Surrogate-model predictions

Q: What does estimated r2SCAN+rVV10 give for a tetragonal V₃B₂ (100)/monoclinic SrAl₄O₇ (100) stack (remark: this method failed a lab check: work of separation)?
A: The work of separation is 1.81 J/m².

Task: estimate the estimated r2SCAN+rVV10 result for a rhombohedral LiPb (112̄0)/tetragonal CuInSe₂ (110) stack (remark: this method failed a lab check: work of separation).
Answer: work of separation 0.71 J/m²

Q: What does estimated r2SCAN+rVV10 give for a cubic BaMoO₃ (100)/cubic TiNiSn (100) stack (remark: this method failed a lab check: work of separation)?
A: The work of separation is 2.49 J/m².

Q: What does estimated r2SCAN+rVV10 give for a cubic Co₂MnSi (111)/tetragonal ZnGeAs₂ (110) stack (remark: this method failed a lab check: work of separation)?
A: The work of separation is 2.68 J/m².

Task: estimate the estimated r2SCAN+rVV10 result for Pm-3m MgAg(111) on Fm-3m LuN(100) (remark: this method failed a lab check: work of separation).
Answer: work of separation 1.38 J/m²

Task: estimate the estimated r2SCAN+rVV10 result for a rhombohedral NaScO₂ (0001)/orthorhombic BaPdS₂ (110) stack.
Answer: work of separation 1.09 J/m²

Task: estimate the estimated r2SCAN+rVV10 result for Fm-3m Pt(111) on R-3m CdCl2(0001) (remark: this method failed a lab check: work of separation).
Answer: work of separation 0.46 J/m²

Task: estimate the estimated r2SCAN+rVV10 result for an orthorhombic TlI (111)/rock-salt TmN (100) stack.
Answer: work of separation 0.49 J/m²

Q: What does estimated r2SCAN+rVV10 give for a trigonal Ti₃O (101̄1)/hexagonal Hf (101̄0) stack?
A: The work of separation is 4.02 J/m².

Q: What does estimated r2SCAN+rVV10 give for Pd (001) in contact with ilmenite-type MgTiO₃ (101̄4) (remark: this method failed a lab check: a work of adhesion's change between two substrates)?
A: The work of separation is 1.12 J/m².

Task: estimate the estimated r2SCAN+rVV10 result for a tetragonal TiAlN₂ (110) [rock salt (100)]/cubic FeCo (110) stack.
Answer: work of separation 2.4 J/m²

Task: estimate the estimated r2SCAN+rVV10 result for a cubic Nb₃Ge (111)/cubic La (100) stack.
Answer: work of separation 2.77 J/m²